Learned estimates of DFT results for possibly hypothetical materials (not first-principles results):

With ML-hybrid DFT (HSE06), we obtain for CuGa2AsTe2 [Imm2] a predicted band gap of 0.8 eV.